Predictions of a model fitted to DFT for real and hypothetical materials (not simulated directly).

As2CuLa [P4/nmm], (103) surface / ML-r2SCAN+rVV10 / work function: 3.8 eV